Within ML-hybrid DFT (HSE06), monoclinic Pb<sub>5</sub>C<sub>3</sub>Ti<sub>2</sub>O<sub>15</sub> [Cm] is found to have an estimated minimum vertical band gap in the presence of SOC of 3.81 eV.

monoclinic TlMn<sub>2</sub>InTe<sub>4</sub> [Pm] was studied in ML-hybrid DFT (HSE06), where its estimated minimum vertical band gap in the presence of SOC equals 1.44 eV.

monoclinic LaTa<sub>3</sub>O<sub>9</sub> [P2<sub>1</sub>/m] was studied in ML-GW (G0W0 from r2SCAN), where its estimated minimum vertical band gap in the presence of SOC equals 5.07 eV.

rhombohedral Ca<sub>3</sub>LaTa<sub>3</sub>N<sub>8</sub> [R-3m] was studied in ML-hybrid DFT (HSE06), where its estimated minimum vertical band gap in the presence of SOC equals 0.83 eV.